Neural-network predictions for materials that may not exist:

With ML-r²SCAN with HSE06 band edges, we obtain for the Ge(110)–AuCu3 interface (remark: this method failed a lab check) a Φ_Bn of 0.59 eV.

With ML-r²SCAN with HSE06 band edges, we obtain for the SiGe(110)–RhAs interface (remark: this method failed a lab check) a Φ_Bn of 0.76 eV.

Calculations on the diamond(110)–ErPt2 interface with ML-r²SCAN with HSE06 band edges (remark: this method failed a lab check; 4f levels left out) yield a Φ_Bn of 4.12 eV.

With ML-r²SCAN with HSE06 band edges, we obtain for the Ge(111)–CrB interface (remark: this method failed a lab check) a Φ_Bn of 0.61 eV.

Calculations on the AlGaN2(10-10)–FeGe interface with ML-r²SCAN with HSE06 band edges (remark: this method failed a lab check) yield a Φ_Bn of 1.65 eV.

Calculations on the α-Ga2O3(0001)–ErAu interface with ML-r²SCAN with HSE06 band edges (remark: this method failed a lab check; 4f levels left out) yield a Φ_Bn of -0.04 eV.

With ML-r²SCAN with HSE06 band edges, we obtain for the Ge(111)–TiFe interface (remark: this method failed a lab check) a Φ_Bn of 0.46 eV.

With ML-r²SCAN with HSE06 band edges, we obtain for the 4H-SiC(000-1)–Pt5Ga3 interface (remark: this method failed a lab check) a Φ_Bn of 1.08 eV.

Calculations on the β-Ga2O3(-201)–ScCo interface with ML-r²SCAN with HSE06 band edges (remark: this method failed a lab check) yield a Φ_Bn of -0.37 eV.

Calculations on the diamond(001)–ScGe interface with ML-r²SCAN with HSE06 band edges (remark: this method failed a lab check) yield a Φ_Bn of 4.04 eV.

Calculations on Pd5In3 on SiGe(110) with ML-r²SCAN with HSE06 band edges (remark: this method failed a lab check) yield a Φ_Bn of 0.75 eV.

Calculations on the β-Ga2O3(-201)–VPd3 interface with ML-r²SCAN with HSE06 band edges (remark: this method failed a lab check) yield a Φ_Bn of 0.25 eV.

Calculations on MoN on CdZnTe2(110) with ML-r²SCAN with HSE06 band edges (remark: this method failed a lab check) yield a Φ_Bn of 0.62 eV.

With ML-r²SCAN with HSE06 band edges, we obtain for the diamond(110)–TaGe2 interface (remark: this method failed a lab check) a Φ_Bn of 4.29 eV.

Calculations on the Si(110)–ErBi interface with ML-r²SCAN with HSE06 band edges (remark: this method failed a lab check; 4f levels left out) yield a Φ_Bn of 0.54 eV.

With ML-r²SCAN with HSE06 band edges, we obtain for the 6H-SiC(000-1)–CuSe2 interface (remark: this method failed a lab check) a Φ_Bn of 1.66 eV.

Calculations on TiRh3 on SiGe(001) with ML-r²SCAN with HSE06 band edges (remark: this method failed a lab check) yield a Φ_Bn of 0.73 eV.

Calculations on W2B on Ge(001) with ML-r²SCAN with HSE06 band edges (remark: this method failed a lab check) yield a Φ_Bn of 0.56 eV.

Calculations on the Si(111)–HfW2 interface with ML-r²SCAN with HSE06 band edges (remark: this method failed a lab check) yield a Φ_Bn of 0.34 eV.

Calculations on the SiGe(001)–ErAu2 interface with ML-r²SCAN with HSE06 band edges (remark: this method failed a lab check; 4f levels left out) yield a Φ_Bn of 0.41 eV.

With ML-r²SCAN with HSE06 band edges, we obtain for the AlN(10-10)–YSi interface (remark: this method failed a lab check) a Φ_Bn of 2.44 eV.

With ML-r²SCAN with HSE06 band edges, we obtain for PtAl2 on α-Ga2O3(0001) (remark: this method failed a lab check) a Φ_Bn of 0.10 eV.

Calculations on the CdTe(110)–Au3Cu interface with ML-r²SCAN with HSE06 band edges (remark: this method failed a lab check) yield a Φ_Bn of 0.31 eV.

Calculations on the GaP(110)–ScPd interface with ML-r²SCAN with HSE06 band edges (remark: this method failed a lab check) yield a Φ_Bn of 1.02 eV.

Calculations on the CdSe(000-1)–HfSn interface with ML-r²SCAN with HSE06 band edges (remark: this method failed a lab check) yield a Φ_Bn of 0.02 eV.

With ML-r²SCAN with HSE06 band edges, we obtain for the β-Ga2O3(-201)–Hf2Au interface (remark: this method failed a lab check) a Φ_Bn of -0.33 eV.

With ML-r²SCAN with HSE06 band edges, we obtain for Ti5Si3 on AlN(0001) (remark: this method failed a lab check) a Φ_Bn of 2.05 eV.

With ML-r²SCAN with HSE06 band edges, we obtain for TaN on SiGe(110) (remark: this method failed a lab check) a Φ_Bn of 0.77 eV.

With ML-r²SCAN with HSE06 band edges, we obtain for YH2 on GaN(000-1) (remark: this method failed a lab check) a Φ_Bn of 0.60 eV.

With ML-r²SCAN with HSE06 band edges, we obtain for the GaN(10-10)–MgPd interface (remark: this method failed a lab check) a Φ_Bn of 1.24 eV.

Calculations on the AlN(10-10)–Lu3Si5 interface with ML-r²SCAN with HSE06 band edges (remark: this method failed a lab check) yield a Φ_Bn of 2.35 eV.

With ML-r²SCAN with HSE06 band edges, we obtain for the GaN(000-1)–PdH interface (remark: this method failed a lab check) a Φ_Bn of 0.56 eV.